Surrogate-model predictions for real and hypothetical materials

ML-DFT (r2SCAN) run on SrCa₈Rh₂ (#12) finished: volume = 36.1 Å3/atom